## ZrSe₂ in #164, Nb_Zr
ML-r2SCAN+rVV10 with HSE06 band edges results
remark: further charges may be stable
(0/+) charge transition level above the VBM: 0.5 eV

## Sb₂SrO₄ in #88, V_O
ML-r2SCAN with HSE06 band edges results
remark: further charges may be stable
(0/+) charge transition level above the VBM: 1.9 eV

## MgCd₃Se₄ in #215, V_Se
ML-DD-RSH-CAM results
remark: further charges may be stable
(0/+) charge transition level above the VBM: 1.8 eV

## K4BeZn3Sb2P6 in P-1, K on Zn's site
ML-HSE06 hybrid DFT results
remark: further charges may be stable
(0/+) charge transition level above the VBM: 0.2 eV

## RaNiO3 in R-3m, Ni vacancy
ML-r2SCAN with HSE06 band edges results
remark: further charges may be stable
(0/+) charge transition level above the VBM: 1.3 eV

## NaScSiO₄ in #62, F_O
ML-r2SCAN+rVV10 with HSE06 band edges results
remark: further charges may be stable
(0/+) charge transition level above the VBM: 5.4 eV

## AgCuCdSiTe4 in I-4, Sr on Ag's site
ML-r2SCAN+rVV10 with HSE06 band edges results
remark: further charges may be stable
(0/+) charge transition level above the VBM: 1.1 eV

## Li₄UO₅ in #87, N_O
ML-r2SCAN with HSE06 band edges results
remark: further charges may be stable
(0/+) charge transition level above the VBM: 1.0 eV

## Sr₂CaP₂ in #72, Pm_Ca
ML-r2SCAN+rVV10 with HSE06 band edges results
remark: further charges may be stable; 4f levels left out
(0/+) charge transition level above the VBM: 1.7 eV

## NiO in P4/nmm, Cl on O's site
ML-HSE06 hybrid DFT results
remark: further charges may be stable
(0/+) charge transition level above the VBM: 2.9 eV

## As₂Te₂Se in #14, As_Se
ML-r2SCAN+rVV10 with HSE06 band edges results
remark: further charges may be stable
(0/+) charge transition level above the VBM: 0.2 eV

## NaLiPdF₆ in #58, V_F
ML-HSE06 hybrid DFT results
remark: further charges may be stable
(0/+) charge transition level above the VBM: 1.4 eV